Estimates, from a fitted model

The reference value for the ML-estimated energy gap of Mg$_{3}$PN (Pm$\bar{3}$m, No. 221) is 1.39 electron volts.
Lab notebook, p. 12: LiBrO$_{3}$, ML-estimated enthalpy of formation from the elements = -0.74 eV per atom